{"compound": "Fm-3m TiC(100) on Pm-3m BaSnO3(100), fit 2", "method": "ML-r2SCAN+rVV10 with HSE06 band edges", "remark": "this method failed a lab check", "electron injection barrier [eV]": -0.23}
{"compound": "hexagonal TaSi2(0001)/SnSe(100) (Pnma)", "method": "ML-r2SCAN+rVV10 with HSE06 band edges", "remark": "this method failed a lab check", "electron injection barrier [eV]": 0.20}
{"compound": "fcc Cu(100)/orthorhombic Ca2Si(011), coincidence cell 3", "method": "ML-r2SCAN+rVV10 with HSE06 band edges", "remark": "this method failed a lab check", "electron injection barrier [eV]": 0.38}
{"compound": "hexagonal Mg(0001)/orthorhombic MgSiN2(010)", "method": "ML-r2SCAN+rVV10 with HSE06 band edges", "remark": "this method failed a lab check", "electron injection barrier [eV]": 2.66}
{"compound": "WC-type MoP(0001)/triclinic Ca2V2O7(001)", "method": "ML-r2SCAN+rVV10 with HSE06 band edges", "remark": "this method failed a lab check", "electron injection barrier [eV]": 0.66}
{"compound": "L12 ScRh3(110)/orthorhombic BaB2Se6(001)", "method": "ML-r2SCAN+rVV10 with HSE06 band edges", "remark": "this method failed a lab check", "electron injection barrier [eV]": 1.31}
{"compound": "tetragonal NbAs(001)/α-Li3N(10-10)", "method": "ML-r2SCAN+rVV10 with HSE06 band edges", "remark": "this method failed a lab check", "electron injection barrier [eV]": 0.01}
{"compound": "cubic HfN(100)/corundum-type Mg4Nb2O9(0001)", "method": "ML-r2SCAN+rVV10 with HSE06 band edges", "remark": "this method failed a lab check", "electron injection barrier [eV]": 0.34}
{"compound": "Fm-3m NiSi2(110) on Cmcm Ca3VN3(010)", "method": "ML-r2SCAN+rVV10 with HSE06 band edges", "remark": "this method failed a lab check", "electron injection barrier [eV]": 1.34}
{"compound": "orthorhombic PtSi(100)/cubic CdSe(100)", "method": "ML-r2SCAN+rVV10 with HSE06 band edges", "remark": "this method failed a lab check", "electron injection barrier [eV]": 0.23}
{"compound": "P6/mmm YSi2(10-10) on P21/c HfO2(11-1)", "method": "ML-r2SCAN+rVV10 with HSE06 band edges", "remark": "this method failed a lab check", "electron injection barrier [eV]": 1.62}
{"compound": "WC-type MoP(10-11)/orthorhombic SrBi2Ta2O9(100)", "method": "ML-r2SCAN+rVV10 with HSE06 band edges", "remark": "this method failed a lab check", "electron injection barrier [eV]": 0.88}
{"compound": "rock-salt NdTe(100)/cubic SrO(100), coincidence cell 2", "method": "ML-r2SCAN+rVV10 with HSE06 band edges", "remark": "this method failed a lab check; 4f levels left out", "electron injection barrier [eV]": 0.96}
{"compound": "bcc W(110)/rock-salt NaI(110)", "method": "ML-r2SCAN+rVV10 with HSE06 band edges", "remark": "this method failed a lab check", "electron injection barrier [eV]": 1.19}
{"compound": "I4/m Nb4N5(100) on F-43m BAs(111)B", "method": "ML-r2SCAN+rVV10 with HSE06 band edges", "remark": "this method failed a lab check", "electron injection barrier [eV]": 1.47}
{"compound": "fcc Ni(110)/rock-salt MgO(100)", "method": "ML-r2SCAN+rVV10 with HSE06 band edges", "remark": "this method failed a lab check", "electron injection barrier [eV]": 3.05}